Estimates, from a fitted model

The ML-estimated fusion temperature of Ga1 Na1 Se2 is 967 K (room temperature).
Thanks — so Br3 Ga1 O9 [P63] has an ML-estimated melting point of 455 kelvins, right?
The ML-estimated melting temperature T_m of Pt1 Si4 Sr1, for what it's worth, is 1579 K.
For comparison, Br9 Cs2 Ga1 W1 has an ML-estimated melting temperature of 706 kelvin.
// Al1 Te2: ML-estimated fusion temperature is 1200 K